Machine-learning estimates, not calculations

1. beta-Si3N4 [P63/m], Ga in place of one N atom paired with Y replacing a Si atom: ML-HSE06 association energy for Ga_N(-1) + Y_Si(-1) → Ga_N–Y_Si(-2) -0.32 eV
2. rutile (TiO2), Na on Ti's site next to interstitial Mn: estimated HSE06 (remark: shallow levels aren't counted) transition level below conduction band (-1/-2) 0.81 eV
3. wurtzite GaN, Hf_Ga substitutional defect in the first coordination shell of interstitial F: ML-estimated HSE06 binding energy (positive if they attract) (Fermi level at mid-gap) 1.03 eV
4. InGaZnO4 [P2/m], Sc on the Ga sublattice adjacent to the Ca-on-Ga substitution, an ordered alloy: surrogate HSE06 binding energy (positive if they attract) (Ca_Ga(-1) + Sc_Ga(0) → Ca_Ga–Sc_Ga(-1)) 0.02 eV
5. 3C-SiC, interstitial Co atom with charge +1: estimated r2SCAN migration barrier 2.69 eV
6. monoclinic HfO2, extra Mn atom between lattice sites next to Y on the Hf sublattice: surrogate HSE06 binding energy (positive if they attract) (Fermi level at the conduction band's bottom) -0.06 eV
7. monoclinic ZrO2, Cd atom occupying a Zr site beside C on the O site: surrogate HSE06 pair binding energy (C_O(-2) + Cd_Zr(-2) → C_O–Cd_Zr(-4)) -0.82 eV
8. α-Al2O3, Ag at a site normally held by Al directly beside interstitial O: surrogate HSE06 pair binding energy (Ag_Al(+1) + O_i(+1) → Ag_Al–O_i(+2)) 0.7 eV
9. Ge [Fd-3m], Sb in interstitial configuration in charge state -1, diamond-cubic: ML-estimated r2SCAN long-range migration barrier 0.94 eV
10. monoclinic Ga2O3, Sn_Ga-Na_i pair: estimated HSE06 (remark: shallow levels aren't counted) (+2/0) level measured from the valence band maximum 4.13 eV
11. zinc-blende ZnSe [F-43m], O_i defect paired with substitutional Mg on the Zn site at nearest-neighbour distance: ML-estimated HSE06 pair binding energy for a Fermi level at the valence band's top 0.24 eV
12. HfSiO4 [I41/amd], +2 state of diffusing Cd interstitials, zircon-type: ML-estimated r2SCAN energy barrier for diffusion (excluding formation) 0.14 eV